# Machine-learning estimates for possibly hypothetical materials (not calculations)

[ML-r2SCAN+rVV10 with HSE06 band edges] Ni(001) deposited on NaF(001): φ_Bn = 3.7 eV
[ML-r2SCAN+rVV10 with HSE06 band edges] Ta(110) on SrO-ended SrTiO3(001) (cubic perovskite structure): φ_Bn = -0.1 eV
[ML-r2SCAN+rVV10 with HSE06 band edges] Tl(0001) deposited on SrO(110): φ_Bn = 1.6 eV
[ML-r2SCAN+rVV10 with HSE06 band edges] Al(001) deposited on Na2O(111): φ_Bn = 2.5 eV
[ML-r2SCAN+rVV10 with HSE06 band edges] CuAu(101) on CaO(001) (rock salt structure): φ_Bn = 3.2 eV
[ML-r2SCAN+rVV10 with HSE06 band edges] Cu(001) deposited on LiCl(110): φ_Bn = 3.7 eV
[ML-r2SCAN+rVV10 with HSE06 band edges] Tl(0001) deposited on corundum-type In2O3(01−12): φ_Bn = -0.2 eV
[ML-r2SCAN+rVV10 with HSE06 band edges] Ta(110) deposited on LaAlO3(10−10): φ_Bn = 1.4 eV
[ML-r2SCAN+rVV10 with HSE06 band edges] Ta(110) deposited on CaCO3(10−14): φ_Bn = 2.8 eV
[ML-r2SCAN+rVV10 with HSE06 band edges] Au(111) deposited on MgTiO3(0001): φ_Bn = 3.3 eV
[ML-r2SCAN+rVV10 with HSE06 band edges] Na(110) deposited on KBr(110): φ_Bn = 0.9 eV
[ML-r2SCAN+rVV10 with HSE06 band edges] TiAl(101) deposited on NaF(110): φ_Bn = 1.9 eV
[ML-r2SCAN+rVV10 with HSE06 band edges] Al(111) deposited on MgTiO3(10−14): φ_Bn = 0.7 eV
[ML-r2SCAN+rVV10 with HSE06 band edges] Al3Sc(111) on ZrO2(110) (polar orthorhombic hafnia structure): φ_Bn = 1.4 eV
[ML-r2SCAN+rVV10 with HSE06 band edges] V(110) deposited on MgCO3(10−14): φ_Bn = 2.2 eV
[ML-r2SCAN+rVV10 with HSE06 band edges] TiN(001) deposited on LaScO3(010): φ_Bn = 2.1 eV
[ML-r2SCAN+rVV10 with HSE06 band edges] Cd(0001) deposited on rutile-type SiO2(100): φ_Bn = 1.7 eV
[ML-r2SCAN+rVV10 with HSE06 band edges] TiN(001) on YF3(001) (β-YF3 structure): φ_Bn = 2.9 eV
[ML-r2SCAN+rVV10 with HSE06 band edges] Ru(0001) deposited on LiYF4(112): φ_Bn = 4.2 eV
[ML-r2SCAN+rVV10 with HSE06 band edges] Sb(0001) deposited on BaO-terminated BaSnO3(001): φ_Bn = 0.6 eV
[ML-r2SCAN+rVV10 with HSE06 band edges] Ta(110) deposited on LaOCl(001): φ_Bn = 1.4 eV
[ML-r2SCAN+rVV10 with HSE06 band edges] Hf(0001) on ThO2(110) (fluorite structure): φ_Bn = 1.8 eV
[ML-r2SCAN+rVV10 with HSE06 band edges] Au(111) deposited on MoO3(100): φ_Bn = 0.4 eV
[ML-r2SCAN+rVV10 with HSE06 band edges] Mo(110) on Hf-ended SrHfO3(010) (orthorhombic perovskite structure): φ_Bn = 1.9 eV
[ML-r2SCAN+rVV10 with HSE06 band edges] Ru(0001) on Ta3N5(110) (pseudobrookite structure): φ_Bn = 0.6 eV
[ML-r2SCAN+rVV10 with HSE06 band edges] Ir(001) deposited on LiCl(001): φ_Bn = 4.2 eV
[ML-r2SCAN+rVV10 with HSE06 band edges] Bi(0001) deposited on ScPO4(100): φ_Bn = 1.9 eV
[ML-r2SCAN+rVV10 with HSE06 band edges] Mo(110) deposited on YF3(111): φ_Bn = 3.6 eV
[ML-r2SCAN+rVV10 with HSE06 band edges] Ag(001) deposited on KMgF3(110): φ_Bn = 3.3 eV
[ML-r2SCAN+rVV10 with HSE06 band edges] V(110) deposited on Sb2O3(100): φ_Bn = 1.0 eV
[ML-r2SCAN+rVV10 with HSE06 band edges] CuAu(101) deposited on polar orthorhombic hafnia-type ZrO2(110): φ_Bn = 2.5 eV
[ML-r2SCAN+rVV10 with HSE06 band edges] Co(0001) deposited on BaF2(111): φ_Bn = 3.3 eV